{"compound": "Ca₂Mg₂ScAl₃", "space_group": "Pmmn, orthorhombic", "method": "ML-r²SCAN", "plasma frequency [eV]": 2.88}
{"compound": "YAg2Ga", "space_group": "Cmcm", "method": "ML-r²SCAN", "plasma frequency [eV]": 4.30}